Values estimated by a neural network for materials that may not exist (not calculations).

ML-DFT (r2SCAN) predicts that praseodymium indate perovskite (remark: without LO-TO splitting) has a highest-frequency Γ mode without LO–TO splitting of 626 1/cm.

ML-r²SCAN+rVV10 gives amorphous As56W20Sn19Zn5 oxide (remark: a learned potential made the glass) a material density of 5.0 g/cc.

ML-DFT (r2SCAN) gives diamond(110) with an ErSb overlayer an interfacial energy of 4.3 J/m^2.

ML-DFT (r2SCAN) predicts that SrZn2MoN4 (P6522) has a shear modulus of 54 GPa.

ML-HSE06 + spin-orbit coupling gives the ZnCdS (Zn fraction 0.5)/AlAsP (P fraction 0.875) heterojunction, (001) orientation, at the in-plane lattice constant of GaAs (remark: this method failed a lab check) a VBM of the first layer relative to the second layer of -0.8 eV.

ML-r²SCAN+rVV10 predicts that Fd-3m Ge(110) on C2/m Ga2O3(100) (remark: this method failed a lab check) has a work of separation W_sep of 0.5 J/m^2.

ML-DFT (r2SCAN) predicts that the (30-32) surface of MgFe3Rh4 (P-62m) has a WF of 4.3 eV.

ML-DFT (r2SCAN) gives MoRu₃Si₂Zn₆ (R3̄m) a compression modulus of 174 GPa.

ML-hybrid DFT (HSE06) predicts that As₈GaIn₄Rb₉ (Pm) has a predicted energy band gap of 1.1 eV.

ML-r²SCAN with hybrid band edges predicts that amorphous Ta0.8Si0.2O1.46N0.63 on InGaAs2 (remark: a learned potential made the glass; this method failed a lab check) has a CBM of the insulator relative to the semiconductor of 1.7 eV.

ML-r²SCAN+rVV10 with HSE06 band edges gives CuPd(110) on SrSnO₃(001) a Schottky barrier height for electrons of 0.7 eV.

ML-DFT (r2SCAN) gives Au₃P₄Sc₂ (P1) an E_f of -0.7 eV/atom.

ML-r²SCAN, quasi-harmonic to first order gives C9H25IN3NaO (C2/m) a r²SCAN orientation-averaged coefficient of linear thermal expansion at room temperature of 28 ppm/K.

ML-DFT (r2SCAN) gives N₆Ru₃Zr₁₀ (103) (I4/mmm) an adsorption energy E_ads of H at the r2SCAN level of -1.1 eV.

ML-DFT (r2SCAN) predicts that NbY (201̄) (P2/m) has a surface energy γ of 1.2 J/m^2.

ML-r²SCAN with HSE06's shift predicts that amorphous Sb8Ge92 (remark: a learned potential made the glass; this method failed a lab check) has a predicted E_Tauc of 0.4 eV.

ML-r²SCAN+rVV10 with HSE06 band edges predicts that Fm-3m SrCl2(111) on Fm-3m CaO(100) has a VBM of the film relative to the substrate of -2.5 eV.

ML-hybrid DFT (HSE06) predicts that As on Se's site in CuBSeS (Cc) (remark: further charges may be stable) has an acceptor ionization energy (0/-1) of 0.6 eV.

ML-hybrid DFT (HSE06) gives GeO (germanous oxide) (Pbcm) an electronic contribution to the dielectric constant of 5.3.

ML-r²SCAN+rVV10 predicts that K6Sr2Zn5Sn5Se20 (P-1) has a predicted energy band gap of 1.9 eV.

ML-r²SCAN+rVV10 predicts that Im-3m Li(110) on I4/mcm Hf2Si(211) (remark: this method failed a lab check) has a work of separation W_sep of 1.9 J/m^2.

ML-r²SCAN+rVV10 with HSE06 band edges predicts that tetragonal Cu₂ZnSnS₄(100) with an orthorhombic TcP₃(100) overlayer has a VBM of the film relative to the substrate of 0.2 eV.

ML-r²SCAN+rVV10 with HSE06 band edges predicts that cubic CdS(100) with a rhombohedral Bi₂Te₃(0001) overlayer has a VBM of the film relative to the substrate of 0.2 eV.

ML-DFT (r2SCAN) predicts that Pd₃Si₂ (010) (Cmmm) has a surface energy γ of 1.2 J/m^2.

ML-DFT (r2SCAN) predicts that the (100) surface of SnGe19Al12 (I-43m) has an ionization energy of 4.8 eV.

an ML model of the study of adsorption in HSE06+D4 (starting from r²SCAN's structures) gives SbSr₃ (101) (Pnma) an OH adsorption energy (HSE06+D4) of -2.8 eV.

ML-DFT (r2SCAN) predicts that CaGa₂Rh (112) (Cmcm) has a WF of 3.7 eV.

ML-DFT (r2SCAN) gives GaN(0001) with a Nb₃Ir overlayer an interfacial energy of 1.1 J/m^2.

ML-DFT (r2SCAN) gives the (011) surface of CsV4IrO10F5 (Pc) an ionization energy of 7.0 eV.

an ML model of the study of a defect (r²SCAN+rVV10, against HSE06's band edges) predicts that a C_Sb center in S₃Sb₁₆Se₂₁ (P1̄) (remark: further charges may be stable) has a defect formation energy E_f (E_F at midgap, most favorable chemical potentials) of 2.5 eV.

ML-r²SCAN+rVV10 with HSE06 band edges gives Rh(111) on ThO₂(111) a Schottky barrier height for electrons of 2.9 eV.

ML-DFT (r2SCAN) gives amorphous Ta49Sc24Hf21Si6 oxide (remark: a learned potential made the glass) a static k value of 18.